Estimated by a model fitted to DFT

{"compound": "P-6m2 WN(10-10) on Fm-3m Al(110)", "method": "ML-r2SCAN+rVV10", "work of interfacial separation [J/m2]": 2.1}